HZnBr3 (space group R3c) by ML-r2SCAN+rVV10 → electron effective mass 0.4 m0
Sr2YVO6 (strontium yttrium vanadium oxide) (space group C2/m) by ML-r²SCAN → electron effective mass 1.1 m0
PbCa2MgSi2O8 (space group P-3) by ML-r²SCAN → electron effective mass 1.1 m0
NiP2Se6 (space group C2) by ML-r2SCAN+rVV10 → electron effective mass 1.0 m0
Na2NpPuCl8 (sodium neptunium plutonium chloride) (space group P2/m) by ML-r2SCAN+U+rVV10 → electron effective mass 20 m0
AcLaH2I3Br (space group P1) by ML-r2SCAN+rVV10 → electron effective mass 5 m0
NaCeMnRuO6 (space group R3m) by ML-r2SCAN+U → electron effective mass 3 m0
ZrPb(BO3)2 (space group R-3) by ML-r²SCAN → electron effective mass 1.3 m0